Estimates, from a fitted model

# ML-estimated melting point [K]; ML-estimated hardness [GPa]
hafnium silicide (Hf3Si): 2324 11
K3LaF6: 1242 1.1
MgCdSeS4 (Ama2, orthorhombic): 897 2.1
magnesium gallium arsenide (Mg3GaAs3): 1293 3.4
Cs6Eu2Sn3Cl24: 730 0.9
RbC8Br3N6: 399 1.5
gallium sulfide (Ga7S10): 1387 4.7
magnesium gold iodide (Mg0.99Au0.01I2): 902 0.8